1. non-crystalline Ge$_{35}$Se$_{44}$S$_{21}$: ML-HSE06 (remark: a learned potential made the glass) estimated gap without tail states 2.32 eV
2. tetragonal NaCo2O4 (I41/amd, No. 141): ML-r2SCAN+U bulk modulus 125 GPa
3. non-crystalline 58GeO$_2$·35HfO$_2$·7WO$_3$: ML-r²SCAN (remark: a learned potential made the glass) static dielectric constant 9.7
4. ordered In$_{2.5}$Ga$_{0.5}$Te$_2$ (C2/m): ML-r2SCAN+rVV10 estimated band gap 0.00 eV